Machine-learning estimates, not calculations

compound & theory & work of separation per unit area [J/m²] \\
\hline
HgPo (100) on top of FePt (001) & ML-predicted r2SCAN+rVV10 & 2.8 \\
RbLaSe$_2$ (10$\bar{1}$4) on top of AlSb (110) & ML-predicted r2SCAN+rVV10 & 0.5 \\
LaNi$_2$ (100) on top of NbGa$_3$ (001) & ML-predicted r2SCAN+rVV10 & 3.1 \\
YGe (111) on top of NbIr$_3$ (100) & ML-predicted r2SCAN+rVV10 & 4.2 \\